These calculated values have been blurred a little, so none is exact.

Using approximate r2SCAN, we find that the acceptor level (0/-) above E_v for Si_Zr in monoclinic zirconium dioxide (#14) is about 4.16 eV.
For the O–vacancy pair moving on the C sublattice in 4H-silicon carbide (q=+2), the highest transition-state energy among solute hops expected from approximate HSE06 is 2.3 eV.
The predicted conduction band offset (In0.5Ga0.5As relative to InP) for the interface of In0.5Ga0.5As grown on (001) InP, using approximate HSE06, is about -0.3 eV.
Entry for an Y_Hf-Sn_Hf pair in m-hafnia: approximate HSE06 association energy (isolated defects minus complex) for neutral pair from neutral constituents = about 0.25 eV.
Checked the approximate r2SCAN metastable acceptor level (0/-) above E_v for a Ti_Hf-C_O pair in baddeleyite-type hafnia and got 2.3 eV.
For the association energy (isolated defects minus complex) for neutral pair from neutral constituents for a Vac_Ga-As_Ga pair in zinc blende gallium(III) arsenide (#216) (remark: As_Ga–v_Ga can rearrange into a lower defect; v_Ga can rearrange into a lower defect), the approximate HSE06 value is about 1.66 eV.
